These calculated values have been blurred a little, so none is exact

[approximate HSE06] HfSiO4 (I41/amd), Al occupying one Si site adjacent to Al on the Si sublattice (remark: the host may rearrange around Al_Si–Al_Si(+2); the host may rearrange around Al_Si–Al_Si(+1)): ε(+2/+1) − E_V = 0.09 eV
[approximate HSE06] tetragonal SrTiO3, complex of the O monovacancy and an empty Ti lattice site at nearest-neighbour separation (remark: sensitive to the host's soft mode; the perfect host can distort, which the reference lacks; the host may rearrange around v_O–v_Ti(+1)): +1/-2 charge-state transition energy above the VBM = 1.42 eV
[approximate HSE06] wurtzite GaN (P63mc), Li at a site normally held by Ga in the first coordination shell of the Cd-on-Ga substitution: transition level above valence band (-2/-3) = 1.71 eV
[approximate HSE06] alpha-Al2O3, Hf_Al-Y_Al pair: transition level above valence band (0/-1) = 7.29 eV